Surrogate-model predictions

{"formula": "4H-SiC", "case": "nearest-neighbour pair of substitutional Ge on the C site and a vacancy on the Si sublattice", "xc": "surrogate HSE06", "complex binding energy for total charge +1 [eV]": 3.35}
{"formula": "bulk 2H-WS2", "case": "In_W-Zn_W complex", "xc": "ML-predicted HSE06", "association energy for In_W(-2) + Zn_W(-1) → In_W–Zn_W(-3) [eV]": -0.51}
{"formula": "α-Al2O3", "case": "P-on-O substitution and the As_O substitutional defect on neighbouring sites", "xc": "surrogate HSE06", "association energy for As_O(0) + P_O(+1) → As_O–P_O(+1) [eV]": 2.67}
{"formula": "ferroelectric orthorhombic HfO2", "case": "O atom at an interstitial site beside Te at an O site", "xc": "ML-HSE06", "binding energy associated with Te_O(0) + O_i(0) → Te_O–O_i(0) [eV]": 1.62}
{"formula": "hexagonal La2O3", "case": "nearest-neighbour pair of Ga substituting for La and an interstitial O atom", "xc": "ML-HSE06", "reaction energy gain for Ga_La(0) + O_i(+2) → Ga_La–O_i(+2) [eV]": 0.36}
{"formula": "baddeleyite (ZrO2)", "case": "one F atom in an interstitial position in the first coordination shell of a single W atom replacing Zr", "xc": "ML-estimated HSE06", "remark": "shallow levels aren't counted", "transition level above valence band (+2/+1) [eV]": 0.66}
{"formula": "wurtzite ZnO", "sg": "P63mc", "case": "single F atom replacing O with the Ti_Zn substitutional defect as its nearest neighbour", "xc": "ML-predicted HSE06", "remark": "shallow levels aren't counted", "transition level above valence band (+3/+2) [eV]": 1.77}
{"formula": "silicon(IV) oxide", "sg": "P3₂21, trigonal", "case": "vanadium diffusing interstitially, α-quartz, q = 0", "xc": "ML-HSE06 hybrid DFT", "migration barrier [eV]": 0.49}
{"formula": "rutile SnO2", "sg": "P42/mnm", "case": "Ca_Sn-Ge_Sn pair", "xc": "ML-estimated HSE06", "remark": "shallow levels aren't counted", "distance of the +1/0 level below the conduction band [eV]": 2.33}
{"formula": "zinc-blende GaAs", "case": "La atom occupying a Ga site next to a H_i interstitial", "xc": "surrogate HSE06", "binding energy (positive if they attract) (between neutral defects) [eV]": 0.36}
{"formula": "C", "case": "Ga_i^-1, diamond-cubic", "xc": "ML-r2SCAN", "long-range migration barrier [eV]": 4.45}
{"formula": "HfZrO4", "sg": "Pc", "case": "extra Cr atom between lattice sites paired with substitutional Be on the Zr site at nearest-neighbour distance, an ordered alloy", "xc": "ML-estimated HSE06", "remark": "shallow levels aren't counted", "E(-2/-3) − E_VBM [eV]": 5.34}
{"formula": "wurtzite GaN", "case": "nearest-neighbour configuration of a single Zn atom replacing Ga and the Mn-on-Ga substitution", "xc": "ML-predicted HSE06", "remark": "shallow levels aren't counted", "transition level above valence band (-1/-2) [eV]": 2.28}
{"formula": "LaAlO3", "sg": "R-3c", "case": "interstitial Ca, q = +2, rhombohedral", "xc": "ML-predicted r2SCAN", "activation energy for migration [eV]": 1.57}
{"formula": "bulk 2H-WSe2", "case": "Fe interstitial, q = +2", "xc": "surrogate r2SCAN", "diffusion barrier [eV]": 1}
{"formula": "anatase TiO2", "sg": "I41/amd", "case": "single I atom replacing O directly beside the Be interstitial", "xc": "surrogate HSE06", "remark": "shallow levels aren't counted", "location of ε(+7/+5) above the valence band edge [eV]": 0.61}
{"formula": "HfSiO4", "sg": "I41/amd", "case": "gallium replacing a hafnium atom beside an aluminum atom occupying a hafnium site", "xc": "estimated HSE06", "remark": "shallow levels aren't counted", "energy of the 0/-1 transition above the valence band top [eV]": 1.2}
{"formula": "zinc-blende SiGe", "sg": "F-43m", "case": "Se-on-Si substitution adjacent to the Li-on-Si substitution, an ordered alloy", "xc": "surrogate HSE06", "reaction energy gain for Li_Si(-1) + Se_Si(+1) → Li_Si–Se_Si(0) [eV]": 1.3}
{"formula": "zircon, ZrSiO4", "case": "S substituting for O next to La on the Zr sublattice", "xc": "estimated HSE06", "remark": "shallow levels aren't counted", "depth of the +4/+3 level below the CBM [eV]": 6.23}
{"formula": "Si (silicon)", "case": "interstitial carbon neighboring interstitial vanadium", "xc": "estimated HSE06 hybrid DFT", "binding energy (positive if they attract) (Fermi level at mid-gap) [eV]": 2.08}
{"formula": "β-Si3N4", "case": "nearest-neighbor pair of a manganese atom at an interstitial site and a Fe_i interstitial", "xc": "ML-estimated HSE06", "binding energy associated with Fe_i(-1) + Mn_i(-1) → Fe_i–Mn_i(-2) [eV]": 0.93}
{"formula": "beta-Ga2O3", "sg": "C2/m", "case": "Ga_i-Li_i pair", "xc": "surrogate HSE06", "fixed-charge binding energy for Ga_i(+1) + Li_i(+1) + 2 e⁻ → Ga_i–Li_i(0) [eV]": -0.02}
{"formula": "quartz-type GeO2", "case": "single Te atom replacing O directly beside the Zn_Ge substitutional defect", "xc": "ML-predicted HSE06", "remark": "shallow levels aren't counted", "thermodynamic +2/+1 level above the valence band [eV]": 1.84}
{"formula": "cubic Y2O3", "case": "Ni_Y-Li_i complex", "xc": "ML-predicted HSE06", "remark": "shallow levels aren't counted", "ε(+2/+1) referenced to the valence band edge [eV]": 0.58}
{"formula": "CuAu-I ordered InGaAs2", "sg": "P-4m2", "case": "F_As-Cu_i complex, an ordered alloy", "xc": "surrogate HSE06", "binding energy with pair and constituents neutral [eV]": 0.51}
{"formula": "InGaZnO4", "sg": "P2/m", "case": "Sc on the In site beside P substituting for Ga, an ordered alloy", "xc": "ML-estimated HSE06", "remark": "shallow levels aren't counted", "thermodynamic charge transition level (+2/0) from the valence band [eV]": 2.91}
{"formula": "wurtzite BeO", "case": "substitutional F on the O sublattice next to a Re_Be substitution", "xc": "ML-predicted HSE06", "association energy for F_O(+1) + Re_Be(-1) → F_O–Re_Be(0) [eV]": 2.07}
{"formula": "zinc-blende CdTe", "case": "Li_Cd-O_i pair", "xc": "estimated HSE06", "neutral-state association energy [eV]": 0.72}
{"formula": "rock-salt MgO", "case": "substitutional Mg on the O sublattice next to interstitial Cu", "xc": "surrogate HSE06", "reaction energy gain for Mg_O(+4) + Cu_i(+1) → Mg_O–Cu_i(+5) [eV]": -0.68}
{"formula": "bulk 2H-MoS2", "case": "Ni interstitial, q = +1", "xc": "estimated r2SCAN", "rate-limiting migration barrier [eV]": 0.64}
{"formula": "cuprite Cu2O", "case": "Be replacing a Cu atom next to Ti substituting for Cu", "xc": "ML-estimated HSE06", "remark": "shallow levels aren't counted", "E(+2/+1) − E_VBM [eV]": 1.03}